amorphous Zr28.6Mg7.1O64.3; ML-r2SCAN (remark: a learned potential made the glass); DC dielectric constant: 22.1
amorphous B30Y10O60; ML-r2SCAN (remark: a learned potential made the glass); DC dielectric constant: 7.6
amorphous Sn26Ti7.3O66.7; ML-r2SCAN (remark: a learned potential made the glass); DC dielectric constant: 16.3
amorphous Zr67La33 oxide; ML-r2SCAN (remark: a learned potential made the glass); DC dielectric constant: 24.5
amorphous aluminum-germanium-antimony-tellurium (10 at.% Al, 17 at.% Ge, 12 at.% Sb and 61 at.% Te); ML-r2SCAN (remark: a learned potential made the glass); DC dielectric constant: 26.9
amorphous Fe68Zr32 oxide; ML-r2SCAN (remark: a learned potential made the glass); DC dielectric constant: 18.7
amorphous Hf16.6Si7.8Zr6.8Al2.7O66.2; ML-r2SCAN (remark: a learned potential made the glass); DC dielectric constant: 14.5
amorphous Zn19.4Hf13.2Nb3.9W2.3O58N3.1; ML-r2SCAN (remark: a learned potential made the glass); DC dielectric constant: 17.8
amorphous SiN0.299 (mass density 2.255 g cm⁻³); ML-r2SCAN (remark: a learned potential made the glass); DC dielectric constant: 14.3
amorphous Si30.3Ti6.7O40.9N22; ML-r2SCAN (remark: a learned potential made the glass); DC dielectric constant: 7.48
amorphous Sn14.9La11.2P7.8O66.1; ML-r2SCAN (remark: a learned potential made the glass); DC dielectric constant: 14.8
amorphous Zn25.5Ga8.7Ge6.5Si2.6O56.7; ML-r2SCAN (remark: a learned potential made the glass); DC dielectric constant: 11.1
amorphous germanium-phosphorus-tellurium-selenium (19 at.% Ge, 9 at.% P, 8 at.% Te and 64 at.% Se); ML-r2SCAN (remark: a learned potential made the glass); DC dielectric constant: 9.5
amorphous B34.8Mg10.9Si4O9.1N41.3; ML-r2SCAN (remark: a learned potential made the glass); DC dielectric constant: 7.6
amorphous Sc15.1Ge14Si6.8O64.2; ML-r2SCAN (remark: a learned potential made the glass); DC dielectric constant: 10.5
amorphous Sn15.7Ge11Si6.7O66.7; ML-r2SCAN (remark: a learned potential made the glass); DC dielectric constant: 9.5
amorphous Y58Zr42 oxide; ML-r2SCAN (remark: a learned potential made the glass); DC dielectric constant: 20.8
amorphous arsenic-antimony (12 at.% As and 88 at.% Sb); ML-r2SCAN (remark: a learned potential made the glass); DC dielectric constant: 35.6
amorphous Ga48Sr34Li18 oxide; ML-r2SCAN (remark: a learned potential made the glass); DC dielectric constant: 11.6
amorphous Al27.9Hf14.4O32.4N25.4; ML-r2SCAN (remark: a learned potential made the glass); DC dielectric constant: 14.1
amorphous silicon-oxygen (95 at.% Si and 5 at.% O, mass density 2.376 g cm⁻³); ML-r2SCAN (remark: a learned potential made the glass); DC dielectric constant: 16.4
amorphous germanium-arsenic-tellurium-selenium (19 at.% Ge, 14 at.% As, 41 at.% Te and 26 at.% Se); ML-r2SCAN (remark: a learned potential made the glass); DC dielectric constant: 16.5
amorphous Y18.8Si11.7Al7.2O62.3; ML-r2SCAN (remark: a learned potential made the glass); DC dielectric constant: 11.8
amorphous 95Ta₂O₅·5La₂O₃; ML-r2SCAN (remark: a learned potential made the glass); DC dielectric constant: 19.4
amorphous In26.4Al6.6Zr5.8O61.2; ML-r2SCAN (remark: a learned potential made the glass); DC dielectric constant: 16.2
amorphous tellurium-sulfur (43 at.% Te and 57 at.% S); ML-r2SCAN (remark: a learned potential made the glass); DC dielectric constant: 18.0
amorphous Si30.4Sr2.4Ge1.4O65.9; ML-r2SCAN (remark: a learned potential made the glass); DC dielectric constant: 4.62
amorphous La53Zr41Pd6 oxide; ML-r2SCAN (remark: a learned potential made the glass); DC dielectric constant: 24.6
amorphous Si21.4Hf8.5B4.1O66; ML-r2SCAN (remark: a learned potential made the glass); DC dielectric constant: 5.91
amorphous tantalum-germanium-selenium (27 at.% Ta, 47 at.% Ge and 26 at.% Se); ML-r2SCAN (remark: a learned potential made the glass); DC dielectric constant: 20.1
amorphous Si23.5Ba12.1Na3.5O60.9; ML-r2SCAN (remark: a learned potential made the glass); DC dielectric constant: 8.4
amorphous Al74La17Ta9 oxynitride with 50% N; ML-r2SCAN (remark: a learned potential made the glass); DC dielectric constant: 14.2